Values estimated by a neural network for possibly hypothetical materials.

At the ML-r2SCAN and HSE06 level, double perovskite OsScCa2O6 shows a static dielectric constant of 20.6.